Surrogate-model predictions

[ML-r2SCAN+rVV10] R3m MoS2(0001) on C2/c Ta2O5(100): work of separation = 0.4 J m-2
[ML-r2SCAN+rVV10] CuZn(110) on a W₂C(111) substrate (remark: this method has passed no lab check, and failed one on pairs that react): work of separation = 3 J m-2
[ML-r2SCAN+rVV10] Ba₂PCl(0001)/CaMg₂N₂(0001) interface: work of separation = 0.3 J m-2
[ML-r2SCAN+rVV10] Co₂B(101)/Cu(100) interface: work of separation = 3.7 J m-2
[ML-r2SCAN+rVV10] TiSi₂(001) [Cmcm]/Si₃Ge(210) [diamond structure (310)] interface (remark: this method failed a lab check: work of separation): work of separation = 2 J m-2
[ML-r2SCAN+rVV10] ScPt₃(100)/PbI₂(0001) interface (remark: this method failed a lab check: work of separation): work of separation = 0.9 J m-2
[ML-r2SCAN+rVV10] P6/mmm LaGa2(10-11) on Cmcm YGe3(010): work of separation = 2 J m-2
[ML-r2SCAN+rVV10] Sc₃InN(110)/Nb(100) interface: work of separation = 2.4 J m-2
[ML-r2SCAN+rVV10] LaBi(100)/Hf₂Si(001) interface: work of separation = 2.2 J m-2
[ML-r2SCAN+rVV10] P63/mcm Zr5Si3(10-10) on F-43m GaP(100) (remark: this method failed a lab check: work of separation): work of separation = 3.1 J m-2
[ML-r2SCAN+rVV10] P6/mmm NbB2(11-20) on P4/nmm SnO(001) (remark: this method failed a lab check: work of separation): work of separation = 1 J m-2
[ML-r2SCAN+rVV10] Ama2 Sr2SnS4(100) on Ama2 Sr2GeSe4(010): work of separation = 1.1 J m-2
[ML-r2SCAN+rVV10] Ni(001) on a Ta₂C(011̄1) substrate (remark: this method has passed no lab check, and failed one on pairs that react): work of separation = 4.5 J m-2
[ML-r2SCAN+rVV10] P-3m1 Ta2C(0001) on I4/mmm SnF4(001) (remark: this method failed a lab check: work of separation): work of separation = 1.8 J m-2